Rough figures, taken from calculations and perturbed at random

Q: What does approximate HSE06 give for a single B atom replacing C and a single B atom replacing C side by side in 4H-SiC (P63mc)?
A: The binding energy in the neutral charge state is 1.15 eV.

Task: estimate the approximate HSE06 result for the As_C-As_C pair in cubic diamond (C) (remark: As_C–As_C(-1) has rearranged away from the named sites; the host may rearrange around As_C–As_C(-1); As_C–As_C(-1) may not be converged).
Answer: energy lowering upon pairing, As_C(0) + As_C(0) + e⁻ → As_C–As_C(-1) 2.09 eV

Task: estimate the approximate HSE06 result for Zn atom at an interstitial site with charge 0 in Si (diamond-cubic).
Answer: long-range migration barrier (in all three dimensions) 1.15 eV

Task: estimate the approximate HSE06 result for the C_S-C_S complex in 2H-WS2.
Answer: binding energy (positive if they attract) (Fermi level at mid-gap) 0.63 eV